* BaErNaSe3 in Cmcm: ML-r²SCAN and r²SCAN+rVV10 high-frequency relative permittivity 5.41
* Sr2H4C10F7 in P2_1/c: ML-HSE06 hybrid DFT high-frequency relative permittivity 2.67
* EuNaF4 in P2_12_12_1: ML-HSE06 hybrid DFT high-frequency relative permittivity 2.20
* CsPbPS4 in Pnma: ML-HSE06 hybrid DFT high-frequency relative permittivity 4.74